compound; symmetry; system; method; remark; result
B6O18RhScSr6; R-3, rhombohedral; -; ML-HSE; -; predicted energy gap 4.3 eV
LiRhO2(0001)/La2O2S(0001) stack, coincidence cell 2; -; -; ML-r2SCAN+rVV10 with HSE06 band edges; -; Ev(LiRhO2) - Ev(La2O2S) 0.6 eV
crystalline CrC on amorphous Al2O3; -; -; ML-r²SCAN; a learned potential made the glass; W_sep (unrelaxed) 1.5 J/m²
BaK2O7V2; P-42_1m, tetragonal; (102) surface plane; ML-r2SCAN+U; -; E_surf 0.4 J/m²